Approximate values: calculated results with some random noise added.

Property: association energy for (Va_Al-Va_N)⁰ formed from Va_Al⁻ + Va_N⁺ (energy cost of separating the pair); system: an aluminum–nitrogen divacancy (Va_Al–Va_N) in w-aluminium nitride (remark: v_Al can rearrange into a lower defect); approximate HSE06 hybrid DFT value: about 3.40 eV.
Entry for the N–vacancy complex (N_O–Va_Al) in alpha-aluminum(III) oxide (R-3c) (remark: N_O–v_Al can rearrange into a lower defect; v_Al can rearrange into a lower defect): approximate HSE06 hybrid DFT association energy for Fermi level in the middle of the gap (energy cost of separating the pair) = -0.7 eV.
The association energy for (Al_Hf-Ta_Hf)⁻ formed from Al_Hf⁻ + Ta_Hf⁰ (energy cost of separating the pair) for Al on Hf's site next to Ta on Hf's site in HfO2 (Pca21), according to approximate HSE06 hybrid DFT, is 0.17 eV.
The association energy for (Hf_Al-Zr_Al)⁺ formed from Hf_Al⁺ + Zr_Al⁰ (energy cost of separating the pair) that approximate r2SCAN meta-GGA assigns to the Hf–Zr complex (Hf_Al–Zr_Al) in α-aluminum(III) oxide is about 0.86 eV.
